These notes report only estimates from a machine-learned model of what the named methods would give, not calculations or measurements. Some random noise has been added.

Result for a vacancy of Si next to W on Si's site in diamond cubic Si (Fd-3m), surrogate hybrid DFT (HSE06) level, complex binding energy (> 0 is attractive) for neutral pair from neutral constituents: 2.58 eV.
We report the surrogate hybrid DFT (HSE06) binding energy (energy cost of separating the pair) for neutral pair from neutral constituents for a defect pair of B at an interstitial site and vanadium at an interstitial site in α-Ge as about 2.1 eV.
Based on surrogate hybrid DFT (HSE06), the pair binding energy for neutral defects (energy released on pairing) for a pair made of a Co interstitial defect and a Sc interstitial defect (Co_i–Sc_i) in zinc-blende SiGe (F-43m, ordered arrangement of the alloy atoms) is estimated at 1.2 eV.
For Cu_Si–Cu_Si in zinc-blende SiGe (F-43m, #216, compositionally ordered alloy), surrogate hybrid DFT (HSE06) gives the E_bind for neutral defects (isolated defects minus complex) as 0.5 eV.
[surrogate hybrid DFT (HSE06)] The binding energy (positive if they attract) (between neutral defects) for Cd on Ge's site next to interstitial Fe in zinc-blende SiGe (F-43m, an ordered alloy) is 1.8 eV.
Q: What is the surrogate hybrid DFT (HSE06) Eb for neutral pair from neutral constituents (isolated defects minus complex) for Y_Si-Fe_Ge in zinc-blende Si0.5Ge0.5 (ordered alloy)? A: 1.60 eV.
We consider a nearest-neighbor B(i)–Co(i) pair in zinc-blende SiGe (modeled as an ordered alloy), for which the surrogate hybrid DFT (HSE06) E_bind (positive if bound) for neutral pair from neutral constituents is 2.2 eV.
The surrogate hybrid DFT (HSE06) Eb (positive if bound) for neutral defects for Pd on Ge's site next to Ru on Ge's site in diamond-cubic Ge (Fd-3m) is 0.13 eV.
System: the Br_Ge–Nb_i pair in diamond-cubic germanium (Fd-3m, no. 227); functional: surrogate hybrid DFT (HSE06); association energy (neutral defects, > 0 is attractive): about 2.58 eV.
The trap binding energy (last interstitial only, all species neutral, positive if trapped) for the dopant-decorated vacancy AsV in diamond cubic Si (Fd-3m) after capturing the Pd_i defect, according to surrogate hybrid DFT (HSE06), is about 3.8 eV.
In this work, the binding energy Eb (neutral defects, positive if bound) for the Au–Zn complex (Au_Si–Zn_Si) in Si at the surrogate hybrid DFT (HSE06) level is 1.27 eV.
